Output of a DFT surrogate for materials that may not exist.

rhombohedral Mg3 Nb1 O6 Sn4 (No. 160) by ML-r2SCAN+rVV10 -> lightness (L*) 80